ML estimates for known or invented materials.

When amorphous Al oxynitride with 50% N is calculated with ML-r²SCAN+rVV10 (remark: a learned potential made the glass), the Young's modulus is 202 GPa. We ran ML-r²SCAN+rVV10 on BAlCaNaOx glass (B:Al:Ca:Na = 55:20:19:6) (remark: a learned potential made the glass) and found that its Young's modulus is 59 GPa.